Within ML-r²SCAN with HSE06 band edges, the point defect H_{i} in Ag2BaF2SrTe2 (P4mm, no. 99) (under the most favorable growth conditions for the defect) (remark: further charges may be stable) is found to have a formation energy with Fermi level in mid gap of 2.09 eV.
Within ML-r²SCAN+rVV10, As3Er2Sc (Immm, no. 71) (remark: 4f levels left out) is found to have an estimated band gap of 0.00 eV.
Within ML-r²SCAN+rVV10, the (10-1) CaSr5Te6 surface (C2/m, no. 12) is found to have a surface energy of 0.44 J/m2.
Al4Ga4Te3P6 (P-1) was studied in ML-r²SCANh, where its static dielectric constant equals 10.4.